These calculated values have been blurred a little, so none is exact

* monoclinic HfO2 [P21/c], first-neighbour pair formed by substitutional N on the O site and the H interstitial: approximate HSE06 binding energy for N_O(-1) + H_i(-1) → N_O–H_i(-2) -0.45 eV